Surrogate-model predictions

When the Ca(100)/ThN(100) interface is calculated with ML-estimated r²SCAN+rVV10, the interface separation energy is 1.08 J/m2.

We ran ML-estimated r²SCAN+rVV10 on the YPt₂(111)/TlI(001) interface (remark: this method failed a lab check: work of separation) and found that its interface separation energy is 1.13 J/m2.

When P-4m2 AlGaAs2(112) [zincblende (110)] on F-43m AlAs(110) is calculated with ML-estimated r²SCAN+rVV10, the interface separation energy is 1.91 J/m2.

We ran ML-estimated r²SCAN+rVV10 on the SrCaGe(100)/ScVO₄(110) interface and found that its interface separation energy is 0.91 J/m2.

We ran ML-estimated r²SCAN+rVV10 on the Ir₂Si(100)/NbGa₃(001) interface and found that its interface separation energy is 4.58 J/m2.

We ran ML-estimated r²SCAN+rVV10 on Pt3Sn(111) on TiO2(001) (anatase structure) (remark: this method failed a lab check: a work of adhesion's change between two substrates) and found that its work of interfacial separation per unit area is 0.89 J/m2.

When the LiGa(111)/ScAl₃(111) interface is calculated with ML-estimated r²SCAN+rVV10, the interface separation energy is 1.17 J/m2.

We ran ML-estimated r²SCAN+rVV10 on Zr(0001)/W-terminated CuAl2-structured W₂B(001) (remark: this method has passed no lab check, and failed one on pairs that react) and found that its work of interfacial separation per unit area is 5.02 J/m2.

When the PtSi(100)/AlP(110) interface is calculated with ML-estimated r²SCAN+rVV10 (remark: this method failed a lab check: work of separation), the interface separation energy is 1.67 J/m2.

When Bi(0001)/MoSi-terminated A15-structured Mo₃Si(001) is calculated with ML-estimated r²SCAN+rVV10 (remark: this method has passed no lab check, and failed one on pairs that react), the work of interfacial separation per unit area is 1.5 J/m2.

When Pm-3m BaMoO3(100) on P-6m2 WC(11-20) is calculated with ML-estimated r²SCAN+rVV10, the interface separation energy is 3.34 J/m2.

We ran ML-estimated r²SCAN+rVV10 on Pm-3m TiIr3(110) on I-42d ZnSnP2(110) (remark: this method failed a lab check: work of separation) and found that its interface separation energy is 3.93 J/m2.

When P6/mmm MgB2(0001) on Im-3m Li(110) is calculated with ML-estimated r²SCAN+rVV10, the interface separation energy is 3.83 J/m2.

When Al(111)/ζ-Fe2N-structured W₂C(101) is calculated with ML-estimated r²SCAN+rVV10 (remark: this method has passed no lab check, and failed one on pairs that react), the work of interfacial separation per unit area is 3.4 J/m2.

When P-3m1 Nd2O3(0001) on P42/mnm MnF2(100) is calculated with ML-estimated r²SCAN+rVV10, the interface separation energy is 1.11 J/m2.

We ran ML-estimated r²SCAN+rVV10 on the TbAs(100)/LaGa₂(101̄1) interface and found that its interface separation energy is 1.33 J/m2.

When Pm-3m TmAu(111) on R-3m RbLaO2(0001) is calculated with ML-estimated r²SCAN+rVV10 (remark: this method failed a lab check: work of separation), the interface separation energy is 0.42 J/m2.

We ran ML-estimated r²SCAN+rVV10 on the Pm(0001)/tetragonal MoO₂(100) interface and found that its interface separation energy is 3.33 J/m2.

When the cubic C(110)/AlGaN₂(100) [wurtzite (11-20)] interface is calculated with ML-estimated r²SCAN+rVV10, the interface separation energy is 2.49 J/m2.

When the Os(101̄0)/cubic GeTe(100) interface is calculated with ML-estimated r²SCAN+rVV10 (remark: this method failed a lab check: work of separation), the interface separation energy is 2.87 J/m2.

When Pb(111) on Li2O(110) (antifluorite structure) is calculated with ML-estimated r²SCAN+rVV10 (remark: this method failed a lab check: a work of adhesion's change between two substrates), the work of interfacial separation per unit area is 0.51 J/m2.

When the Pd(100)/TbN(100) interface is calculated with ML-estimated r²SCAN+rVV10 (remark: this method failed a lab check: work of separation), the interface separation energy is 2.48 J/m2.

We ran ML-estimated r²SCAN+rVV10 on the Er₂O₂Se(0001)/BaO(100) interface and found that its interface separation energy is 0.62 J/m2.

When the Ti(0001)/ZrS₃(001) interface is calculated with ML-estimated r²SCAN+rVV10 (remark: this method failed a lab check: work of separation), the interface separation energy is 3.92 J/m2.

We ran ML-estimated r²SCAN+rVV10 on the VIr₃(100)/SrSn₂As₂(0001) interface and found that its interface separation energy is 2.31 J/m2.

We ran ML-estimated r²SCAN+rVV10 on the V₃Sn(100)/cubic C(110) interface (remark: this method failed a lab check: work of separation) and found that its interface separation energy is 4.48 J/m2.

We ran ML-estimated r²SCAN+rVV10 on the TiSi₂(010) (Fddd)/Mo(110) interface and found that its interface separation energy is 4.24 J/m2.

We ran ML-estimated r²SCAN+rVV10 on the Gd₂BiO₂(103)/AgAlS₂(101) interface (remark: this method failed a lab check: work of separation) and found that its interface separation energy is 0.98 J/m2.

When the SrS₂(112)/AgBr(100) interface is calculated with ML-estimated r²SCAN+rVV10, the interface separation energy is 0.72 J/m2.

When the ThN(100)/Y₃TaO₇(100) interface is calculated with ML-estimated r²SCAN+rVV10 (remark: this method failed a lab check: work of separation), the interface separation energy is 1.65 J/m2.

When the Li(110)/LuMg(110) interface is calculated with ML-estimated r²SCAN+rVV10, the interface separation energy is 1.48 J/m2.

When P63/mmc Ti2GaC(10-10) on Fm-3m PbSe(110) is calculated with ML-estimated r²SCAN+rVV10 (remark: this method failed a lab check: work of separation), the interface separation energy is 1.16 J/m2.